# Values estimated by a neural network for real and hypothetical materials (not simulated directly)

an ML model of the study of a defect (r²SCAN, against HSE06's band edges) run on Ti7Sn3O20 (Cmmm, no. 65), N on the O site (N_O) (remark: further charges may be stable) finished: energy of formation of the defect with the Fermi energy at the gap centre, in the growth limit that favours it = 2.78 eV
ML-r²SCAN with HSE06 band edges run on SrZnPF (P4/nmm, no. 129), Ta on the P site (Ta_P), at the defect's most favorable μ limit (remark: further charges may be stable) finished: formation energy (E_F = E_g/2) = 3.68 eV
ML-r²SCAN with HSE06 band edges run on Al2Si2O7 (P2_1/c, no. 14), interstitial O (O_i), at the defect's most favorable μ limit (remark: further charges may be stable) finished: formation energy (E_F = E_g/2) = 2.59 eV
ML-r²SCAN+rVV10 with HSE06 band edges run on Cs2SnSeS2 (Pmm2, no. 25), interstitial Mg (Mg_i), at the defect's most favorable μ limit (remark: further charges may be stable) finished: formation energy (E_F = E_g/2) = 1.68 eV
an ML model of the study of a defect (r²SCAN, against HSE06's band edges, with one trapped carrier's self-interaction removed) run on Ca4GeN4 (P2_1/c, no. 14), interstitial Ag (Ag_i) (remark: further charges may be stable) finished: energy of formation of the defect with the Fermi energy at the gap centre, in the growth limit that favours it = 2.51 eV
ML-r²SCAN with HSE06 band edges run on Ca2SiO4 (Pnma), Cl on O's site, in the growth that favours it most (remark: further charges may be stable) finished: formation energy (E_F = E_g/2) = 0.92 eV
ML-r²SCAN with HSE06 band edges run on Cd5OS4 (I-4m2, no. 119), S-site vacancy (V_S), at the defect's most favorable μ limit (remark: further charges may be stable) finished: formation energy (E_F = E_g/2) = 0.08 eV
ML-r²SCAN+rVV10 with HSE06 band edges run on GaAlSb2 (P-4m2), interstitial H, in the growth that favours it most (remark: further charges may be stable) finished: formation energy (E_F = E_g/2) = 1.83 eV